Estimates, from a fitted model

ML-estimated volume per atom [Å^3]:
TiH8Cl2F5 12.14
Ge2Se5 27.7
Rh2SrGe4Se6 21.5
SrAg2GeSe4 25.3
CoNdB2 12.85
Cu4AgO12P3 11.27
BiF6 14.99
Na5Pr 40.3
Na2BaSiO4 14.33
TbPFeO 14.93
ErHgO2Cl 17.50
SnTlKS4 27.9
TiZn2Sr2F12 12.99
Ba2BYSe1.5Te3.5 31.7
Sm4Rb2Cl9O2 25.3
Ba0.1Sr0.9TiO3 12.02
Fe2K2Se3O12 14.86
Gd2Ba2B5F25 13.31
GaNa3B4Te9 (P21/m) 27.9
Cu9Mn3Ce2Ge7 15.57
Ag4Se4Zr 23.9
H8O16P4Rb2Sr 12.41
Ag3CdKC6N6 20.2
CsLi2O9Br3 16.02
GeNi2S4 16.72
Ba5Al4Te4S7 29.8
Rb3SnPSe7 31.7
CdZnHf4N4O4 12.54
Fe0.3Cu0.7Cr2S4 17.18
Bi18Zn4Sr21 35.2
RbH2SeNO3 14.51
BH9In2N2 11.20